Predictions of a model fitted to DFT for possibly hypothetical materials (not simulated directly):

Within ML-r²SCAN+rVV10 with HSE06 band edges, rubidium selenide (110) on Ca3SiO (001) is found to have a VBO (Rb2Se − Ca3SiO) of -2.91 eV.
palladium thiophosphate (0001) on cadmium telluride (111)B was studied in ML-r²SCAN+rVV10 with HSE06 band edges, where its VBO (Pd3P2S8 − CdTe) equals -1.97 eV.
barium orthotitanate (10-1) on yttrium orthovanadate (100) was studied in ML-r²SCAN+rVV10 with HSE06 band edges, where its VBO (Ba2TiO4 − YVO4) equals 0.91 eV.
beryllium oxide (11-20) on magnesium silicon arsenide (001) was studied in ML-r²SCAN+rVV10 with HSE06 band edges, where its VBO (BeO − MgSiAs2) equals -4.17 eV.
Within ML-r²SCAN+rVV10 with HSE06 band edges, potassium hexachloropalladate(IV) (110) on Ca4P2O (110) is found to have a VBO (K2PdCl6 − Ca4P2O) of -1.82 eV.
Ca3AsN (100) on molybdenum trioxide (100), fit 2 was studied in ML-r²SCAN+rVV10 with HSE06 band edges, where its VBO (Ca3AsN − MoO3) equals 2.80 eV.
Within ML-r²SCAN+rVV10 with HSE06 band edges, chromium(III) chloride (0001) on YAG (110) is found to have a VBO (CrCl3 − Y3Al5O12) of -1.63 eV.
platinum tetrafluoride (100) on terbium phosphate (100) was studied in ML-r²SCAN+rVV10 with HSE06 band edges (remark: 4f levels left out), where its VBO (PtF4 − TbPO4) equals -0.26 eV.
cadmium telluride (110) on Cu2SiSe3 (010) was studied in ML-r²SCAN+rVV10 with HSE06 band edges, where its VBO (CdTe − Cu2SiSe3) equals -0.23 eV.
Within ML-r²SCAN+rVV10 with HSE06 band edges, sodium hydride (100) on beryllium oxide (10-10) is found to have a VBO (NaH − BeO) of 1.89 eV.
Within ML-r²SCAN+rVV10 with HSE06 band edges, rhombohedral alumina (0001) on copper niobium selenide (100) is found to have a VBO (Al2O3 − Cu3NbSe4) of -1.57 eV.
Within ML-r²SCAN+rVV10 with HSE06 band edges, tin disulfide (0001) on cubic cadmium selenide (110) is found to have a VBO (SnS2 − CdSe) of -1.16 eV.
Within ML-r²SCAN+rVV10 with HSE06 band edges, Fm-3m BaF2(111) on I-42d CuPN2(101) is found to have a VBO (BaF2 − CuPN2) of -3.39 eV.
platinum disulfide (0001) on bismuth oxyiodide (001) was studied in ML-r²SCAN+rVV10 with HSE06 band edges, where its VBO (PtS2 − BiOI) equals 1.11 eV.
Fm-3m CaS(100) on P41212 TeO2(100), fit 3 was studied in ML-r²SCAN+rVV10 with HSE06 band edges, where its VBO (CaS − TeO2) equals 1.35 eV.
R-3m YOF(0001) on F-43m ZnSe(110) was studied in ML-r²SCAN+rVV10 with HSE06 band edges, where its VBO (YOF − ZnSe) equals -2.17 eV.
barium oxide (100) on gadolinium niobate (22-1) was studied in ML-r²SCAN+rVV10 with HSE06 band edges (remark: 4f levels left out), where its VBO (BaO − GdNbO4) equals 1.67 eV.
cubic zirconia (110) on t-ZrO2 (001) was studied in ML-r²SCAN+rVV10 with HSE06 band edges, where its VBO (film − the substrate) equals 0.73 eV.
sodium bromide (100) on BST50 (110) [perovskite (100)] was studied in ML-r²SCAN+rVV10 with HSE06 band edges, where its VBO (NaBr − BaSrTi2O6) equals 0.86 eV.
Within ML-r²SCAN+rVV10 with HSE06 band edges, lanthanum copper oxysulfide (102) on indium arsenide (110) is found to have a VBO (LaCuOS − InAs) of -0.24 eV.
Within ML-r²SCAN+rVV10 with HSE06 band edges, SnSb2Te4 (0001) on cubic zinc sulfide (100) is found to have a VBO (SnSb2Te4 − ZnS) of 0.67 eV.
silver zinc tin sulfide (001) on polar orthorhombic zirconia (100) was studied in ML-r²SCAN+rVV10 with HSE06 band edges, where its VBO (Ag2ZnSnS4 − ZrO2) equals 3.09 eV.
barium tungstate (001) on copper gallium diselenide (110) was studied in ML-r²SCAN+rVV10 with HSE06 band edges, where its VBO (BaWO4 − CuGaSe2) equals -3.55 eV.
Within ML-r²SCAN+rVV10 with HSE06 band edges, zinc thiogallate (100) on ilmenite-type calcium stannate (01-12), fit 2 is found to have a VBO (ZnGa2S4 − CaSnO3) of 0.36 eV.
Within ML-r²SCAN+rVV10 with HSE06 band edges, Cm AlGa3N4(010) [wurtzite (11-20)] on P3221 SiO2(10-10) is found to have a VBO (AlGa3N4 − SiO2) of 2.25 eV.
Within ML-r²SCAN+rVV10 with HSE06 band edges, hafnium disulfide (0001) on copper vanadium selenide (110) is found to have a VBO (HfS2 − Cu3VSe4) of -1.29 eV.
Within ML-r²SCAN+rVV10 with HSE06 band edges, BST50 (100) [perovskite (110)] on bismuth germanate (100) is found to have a VBO (BaSrTi2O6 − Bi4Ge3O12) of 0.26 eV.
Within ML-r²SCAN+rVV10 with HSE06 band edges, CaZnF4 (101) on bismuth selenide (0001) is found to have a VBO (CaZnF4 − Bi2Se3) of -3.29 eV.
Within ML-r²SCAN+rVV10 with HSE06 band edges, barium oxide (100) on trigonal silica (10-10) is found to have a VBO (BaO − SiO2) of 2.30 eV.
iron diphosphide (101) on hexagonal molybdenum ditelluride (0001) was studied in ML-r²SCAN+rVV10 with HSE06 band edges, where its VBO (FeP2 − MoTe2) equals -0.12 eV.
Within ML-r²SCAN+rVV10 with HSE06 band edges, sodium bromide (110) on beryllium telluride (110) is found to have a VBO (NaBr − BeTe) of -3.05 eV.
aluminum arsenide (110) on CsS (011) was studied in ML-r²SCAN+rVV10 with HSE06 band edges, where its VBO (AlAs − CsS) equals -0.73 eV.